Learned estimates of DFT results for known or invented materials (not calculations)

ML-r2SCAN run on BaLa2O10Ti3 (Cmcm) finished: optical permittivity ε_opt = 5.1
ML-HSE06 run on GeHfO4 (I41/a) finished: optical permittivity ε_opt = 4.1
ML-HSE06 run on HS2Tb (Amm2) finished: optical permittivity ε_opt = 5.3
ML-r2SCAN and r2SCAN+rVV10 run on Ba2SnTe4 (Pnma) finished: optical permittivity ε_opt = 7.3
ML-r2SCAN+U and HSE06 run on F24Mo3Pd4W (Cmcm) finished: optical permittivity ε_opt = 2.8
ML-HSE06 run on O5Sn2Sr (P212121) finished: optical permittivity ε_opt = 3.6
ML-r2SCAN+U+rVV10 and HSE06 run on F18Lu3Sn2V3Zr (P-1) finished: optical permittivity ε_opt = 3.0
ML-r2SCAN run on AlS5SbSr2 (Pnma) finished: r2SCAN-calculated ε_inf = 5.4
ML-r2SCAN run on Cu2HgSiSe4 (I-42m) finished: optical permittivity ε_opt = 11
ML-r2SCAN run on RbAs3O8 (C2/c) finished: r2SCAN-calculated ε_inf = 3.0
ML-HSE06 run on BiTe3Y (R3m) finished: optical permittivity ε_opt = 13
ML-r2SCAN run on TaNiGa (F-43m) finished: r2SCAN-calculated ε_inf = 25
ML-r2SCAN+U+rVV10 and HSE06 run on B2Ni(CO3)2·4H2O (P21/c) finished: optical permittivity ε_opt = 2.4
ML-r2SCAN and r2SCAN+rVV10 run on KBaNaSrSb2 (Pm) finished: optical permittivity ε_opt = 7.4
ML-HSE06 run on Ba3Lu4O9 (P21) finished: optical permittivity ε_opt = 3.7
ML-r2SCAN run on PoRb6S8W3 (Cmm2) finished: r2SCAN-calculated ε_inf = 4.3